formula, space group, case, functional, remark, result
GaAs0.4375P0.5625/In0.25Ga0.75P on GaAs(001), -, -, ML-HSE06+SOC, this method failed a lab check, electron barrier from the first layer into the second 0.0 eV
CrAl3, P42/mnm, "neutral chromium vacancy, μ_Cr at the Cr-rich limit", ML-DFT-r2SCAN, -, formation energy 1.8 eV
Sc2InN2, R3m, "neutral N vacancy, N-rich", ML-DFT-r2SCAN, -, formation energy 3.6 eV
Cu2MnSnTeSe3, Cm, -, ML-DFT-HSE06, -, electronic permittivity 9